Machine-learning estimates, not calculations

## P4/mmm TiAl(001) on I4/mcm Ir3Si(001)
ML-estimated r2SCAN+rVV10 results
ideal work of separation (W_sep): 6.48 J m-2

## Im-3m Li(100) on P-6m2 TaN(11-20)
ML-estimated r2SCAN+rVV10 results
ideal work of separation (W_sep): 2.38 J m-2

## InP(110) [F-43m]/NbFeSb(110) [F-43m] junction
ML-estimated r2SCAN+rVV10 results
ideal work of separation (W_sep): 2.5 J m-2

## P63/mmc Pt2Si3(10-10) on Pnnm InS(100)
ML-estimated r2SCAN+rVV10 results
remark: this method failed a lab check: work of separation
ideal work of separation (W_sep): 0.89 J m-2

## interface between Ir(001) and W5Si3-type Mo₅Si₃(101)
ML-estimated r2SCAN+rVV10 results
remark: this method has passed no lab check, and failed one on pairs that react
separation work: 5.45 J m-2

## P21/m MoTe2(001) on Imm2 Cu2GeTe3(121)
ML-estimated r2SCAN+rVV10 results
ideal work of separation (W_sep): 0.24 J m-2

## interface between Ni(001) and C40-type TaSi₂(10−11)
ML-estimated r2SCAN+rVV10 results
remark: this method has passed no lab check, and failed one on pairs that react
separation work: 4.68 J m-2

## P6/mmm TaB2(10-11) on Pm-3m ScPt3(111)
ML-estimated r2SCAN+rVV10 results
ideal work of separation (W_sep): 3.46 J m-2

## LaSb(100) [Fm-3m]/AlInP₂(001) [P-4m2] [zincblende (100)] junction
ML-estimated r2SCAN+rVV10 results
remark: this method failed a lab check: work of separation
ideal work of separation (W_sep): 0.88 J m-2

## Ru₇B₃(10-10) [P6₃mc]/RhF₃(10-14) [R-3c] junction
ML-estimated r2SCAN+rVV10 results
remark: this method failed a lab check: work of separation
ideal work of separation (W_sep): 3.39 J m-2

## Ti(0001) [P6₃/mmc]/AlF₃(01-12) [R-3c] junction
ML-estimated r2SCAN+rVV10 results
remark: this method failed a lab check: work of separation
ideal work of separation (W_sep): 1.29 J m-2

## P63/m Ti3Se4(11-20) on Cmcm ZrSi2(021)
ML-estimated r2SCAN+rVV10 results
ideal work of separation (W_sep): 1.22 J m-2

## R-3 CrI3(0001) on P63/mmc CaIn2P2(0001)
ML-estimated r2SCAN+rVV10 results
ideal work of separation (W_sep): 0.47 J m-2

## TmAu(111) [Pm-3m]/SnSb₂Te₄(0001) [R-3m] junction
ML-estimated r2SCAN+rVV10 results
remark: this method failed a lab check: work of separation
ideal work of separation (W_sep): 1.96 J m-2

## Cu₆Sn₅(001) [C2/c]/Pm(0001) [P6₃/mmc] junction
ML-estimated r2SCAN+rVV10 results
ideal work of separation (W_sep): 2.67 J m-2

## P63/mmc Hf(10-11) on Im-3m V(110)
ML-estimated r2SCAN+rVV10 results
ideal work of separation (W_sep): 4.16 J m-2

## TiSi₂(001) [Fddd]/Cu(100) [Fm-3m] junction
ML-estimated r2SCAN+rVV10 results
ideal work of separation (W_sep): 3.12 J m-2

## ScAl₃(111) [Pm-3m]/Pt(110) [Fm-3m] junction
ML-estimated r2SCAN+rVV10 results
ideal work of separation (W_sep): 4.81 J m-2

## P-6m2 MoP(10-10) on I4/mmm MoSi2(110)
ML-estimated r2SCAN+rVV10 results
ideal work of separation (W_sep): 2.34 J m-2

## Ni₂Si(100) [Pnma]/Pt₃Ge₂(100) [Pnma] junction
ML-estimated r2SCAN+rVV10 results
ideal work of separation (W_sep): 3.54 J m-2

## P63/mmc PtSn(10-10) on P63/mmc Li3P(0001)
ML-estimated r2SCAN+rVV10 results
remark: this method failed a lab check: work of separation
ideal work of separation (W_sep): 1.05 J m-2

## interface between Cu₃Au(111) and BN(110) (zinc blende type)
ML-estimated r2SCAN+rVV10 results
remark: this method failed its lab check
separation work: 1.14 J m-2

## V₂AlC(0001) [P6₃/mmc]/AgAlTe₂(110) [I-42d] junction
ML-estimated r2SCAN+rVV10 results
remark: this method failed a lab check: work of separation
ideal work of separation (W_sep): 2.44 J m-2

## Rh₂P(111) [Fm-3m]/Ca₄As₂O(101) [I4/mmm] junction
ML-estimated r2SCAN+rVV10 results
remark: this method failed a lab check: work of separation
ideal work of separation (W_sep): 1.55 J m-2

## AlP(100) [F-43m]/BaO₂(001) [I4/mmm] junction
ML-estimated r2SCAN+rVV10 results
ideal work of separation (W_sep): 1.34 J m-2

## interface between V(110) and Ca-ended orthorhombic perovskite-type CaZrO₃(010)
ML-estimated r2SCAN+rVV10 results
remark: this method failed a lab check: a work of adhesion's change between two substrates
separation work: 1.61 J m-2

## P63/mmc La(0001) on Im-3m Na(111)
ML-estimated r2SCAN+rVV10 results
ideal work of separation (W_sep): 0.8 J m-2

## Nb(110) [Im-3m]/PbTiO₃(110) [Pm-3m] junction
ML-estimated r2SCAN+rVV10 results
remark: this method failed a lab check: work of separation
ideal work of separation (W_sep): 3.03 J m-2

## Sb(0001) on YTaO4(010) (M′-fergusonite structure)
ML-estimated r2SCAN+rVV10 results
remark: this method failed a lab check: a work of adhesion's change between two substrates
separation work: 0.34 J m-2

## TiGe₂(111) [Fddd]/SrNb₂O₆(011) [P2₁/c] junction
ML-estimated r2SCAN+rVV10 results
remark: this method failed a lab check: work of separation
ideal work of separation (W_sep): 0.72 J m-2

## P63/mmc YSF(0001) on I-42m Ag2BaGeS4(001)
ML-estimated r2SCAN+rVV10 results
ideal work of separation (W_sep): 0.69 J m-2

## Na(110) [Im-3m]/Fe₃Si(110) [Fm-3m] junction
ML-estimated r2SCAN+rVV10 results
ideal work of separation (W_sep): 1.18 J m-2